Machine-learning estimates (not calculations):

| crystal | space group | system | theory | remark | result |
|---|---|---|---|---|---|
| amorphous S79Y21 oxynitride with 40% N | - | - | an ML model of a learned potential | - | density 3.6 g/cc |
| GaN channel with an AlO₀.₉₁N₀.₃₉ dielectric | - | - | ML-r2SCAN with hybrid band edges | a learned potential made the glass; this method failed a lab check | conduction band discontinuity ΔEc (positive if higher in Al₁O₀.₉₁N₀.₃₉) 2.0 eV |
| orthorhombic BaGe₄Se₇ | Pnma, #62 | - | ML-GW (G₀W₀@r2SCAN) | - | estimated energy gap 1.9 eV |
| (110) half-Heusler BiRhZr surface | - | - | ML-r²SCAN | - | valence band maximum below the vacuum level 4.0 eV |
| Ir(111) deposited on LaInO₃(100) (orthorhombic perovskite type) | - | - | ML-r2SCAN+rVV10 | this method failed a lab check | ideal work of separation 1.8 J m⁻² |
| orthorhombic Ra₂InTaO₆ (radium indium tantalum oxide) | Pba2, #32 | neutral missing O atom (v(O)), oxygen chemical potential at its upper limit | ML-r²SCAN | - | E_form 4.8 eV |
| solid solution of tantalum in nickel at a temperature of 500 K | - | - | ML-r²SCAN | - | Gibbs free energy of grain boundary segregation -0.5 eV |
| crystalline Ca₃RuN₄/Al₂O₃ stack | - | - | ML-r²SCAN | a learned potential made the glass | unrelaxed work of separation 2.1 J m⁻² |
| interface between PtBi₂ and AlN(0001̄) | - | - | ML-r2SCAN with HSE06 band edges | this method failed a lab check | φBn 3.4 eV |
| Ir₃Ru/ZrO₂ stack, interfacial oxygen 7 nm⁻² | - | - | ML-r²SCAN | a learned potential made the glass; this method failed a lab check | effective workfunction Φ_eff 5.8 eV |
| tetragonal CrNbTi₂LiO₇ | P4₁22, #91 | - | ML-r2SCAN+U | - | modulus of rigidity (G) 65 GPa |
| IrGa on AlGaN2(10-10) | - | - | ML-r2SCAN with HSE06 band edges | this method failed a lab check | φBn 1.9 eV |
| orthorhombic TlSiP | Imm2, #44 | - | ML-r2SCAN+rVV10 | - | isotope-pure κph at room temperature, averaged over directions (BTE, r2SCAN) 2.8 W m⁻¹ K⁻¹ |
| a-Sn₁₇As₁₄Te₆₉ (at.%) | - | - | ML-r2SCAN+rVV10 | a learned potential made the glass | density 5.8 g/cc |
| (010) orthorhombic intermetallic Cr₂IrPt surface | Pmm2, #25 | - | ML-r²SCAN | - | ΔE_H* (r2SCAN) -0.7 eV |
| monoclinic CsNb₂GaC₉ (cesium niobium gallium carbide) | Cm, #8 | Ga–Nb exchange defect, charge: 0 | ML-r²SCAN | - | close anti-site pair energy 3.5 eV |
| (101̄4) rhombohedral intermetallic TiAg₂ surface | R3̄c, #167 | - | ML-RPBE | - | ΔE_N (RPBE) -1.5 eV |
| P-4m2 AlInAs2(100) [zincblende (110)] on Fm-3m SrF2(111) | - | - | ML-r2SCAN+rVV10 | this method failed a lab check | ideal work of separation 0.9 J m⁻² |
| Pa3̄ PtP₂(100) on F4̄3m BAs(110) | - | - | ML-r2SCAN+rVV10 | this method failed a lab check | ideal work of separation 1.9 J m⁻² |
| Ca2Ta2S7 | C2/m | - | ML-r²SCAN | without LO-TO splitting | highest Γ-point phonon frequency 461 cm⁻¹ |
| Na2UZrN4 | Pc | - | ML-r²SCAN | without LO-TO splitting | highest Γ-point phonon frequency 730 cm⁻¹ |
| rhombohedral RbNaSn₂O₃ (rubidium sodium tin oxide) | R3̄m, #166 | (101̄7)-oriented surface | ML-r2SCAN+rVV10 | - | valence band maximum below the vacuum level 3.3 eV |
| monoclinic Ca₃InN₃ (calcium indium nitride) | C2/m, #12 | - | ML-r²SCAN | - | compression modulus 83 GPa |
| tetragonal ZrCrSbO₆ | P4₂nm, #102 | - | ML-r2SCAN+U | without LO-TO splitting | highest Γ-point phonon frequency 791 cm⁻¹ |